Neural-network predictions (not simulated directly)

Crystal & Space group & Case & Theory & Result \\
\hline
MnAg3Au4 & I4/mmm & - & ML-r²SCAN & elastic tensor component C$_{66}$ 31 GPa \\
TaMn$_{3}$Pd$_{12}$ & #123 & - & ML-r²SCAN & solar-weighted absorptance of an optically thick sample 39 % \\
Ga15SbBi4 & P4/mmm & - & ML-r2SCAN+rVV10 & ρλ 10 ×10⁻¹⁶ Ω m² \\
YBe$_{3}$Zn$_{2}$Ga$_{5}$Cu$_{3}$ & #147 & - & ML-r²SCAN & light transmittance τ$_{v}$ of a 10 nm layer 13 % \\
cubic PbTiO$_{3}$(100) on an orthorhombic ZrO$_{2}$(100) substrate & - & - & ML-r2SCAN+rVV10 & interface dipole Δ -0.9 eV \\
SrZrN$_{2}$ & #129 & - & ML-r2SCAN+rVV10 & predicted min. direct gap 1.6 eV \\
MgPtIr$_{2}$O & #123 & - & ML-r²SCAN & lowest plasmon excitation energy 16 eV \\
Na$_{3}$LiMg$_{4}$In$_{2}$(PO$_{4}$)$_{6}$ & #5 & - & ML-r²SCAN & predicted min. direct gap 4.8 eV \\
Yb$_{5}$Al$_{3}$C$_{4}$ & #127 & - & ML-r²SCAN & elastic tensor component C$_{12}$ 45 GPa \\
MnMgTeSe & #11 & (110) surface & ML-r2SCAN+rVV10 & position of filled surface states above the valence band edge 0.23 eV \\
Mg$_{5}$Al$_{4}$In$_{2}$Te$_{10}$ & #2 & - & ML-r2SCAN and r2SCAN+rVV10 & n$_{max}$ − n$_{min}$ 0.14 \\
Mg2CoSbO6 & I4/mmm & - & ML-HSE & refractive index (RI) 2.1 \\
LaTmTe$_{3}$ & #11 & - & ML-r²SCAN & energy separation between the two highest valence bands 0.24 eV \\
Sr7NiSn3O14 & P2/m & at 300 K & ML-r²SCAN & v$_{median}$ of heat-carrying phonons 2.9 km s⁻¹ \\
CsTbSiO$_{4}$ & #19 & - & ML-r2SCAN+rVV10 & Ranganathan–Ostoja-Starzewski anisotropy index 0.5 \\
Ca2UBr6 & P-31c & - & ML-r2SCAN+rVV10 & m$_{n}$* parallel to the (001) plane 7 m_e \\